Output of a DFT surrogate for known or invented materials (not simulated directly)

According to ML-r2SCAN, C3 Ga1 Hf1 Hg1 Mo4 in R3m, rhombohedral has a B$_{0}$ of 198 GPa. According to ML-r2SCAN, Au3 Ru1 Zr2 in Amm2, orthorhombic has a B$_{0}$ of 166 GPa. According to ML-r2SCAN, La2SrCu4Ge3 in P-4m2 has a B$_{0}$ of 75 GPa. According to ML-PBEsol, Ga3 Ir35 Rh7 Ti7 in Cm, monoclinic has a B$_{0}$ of 322 GPa.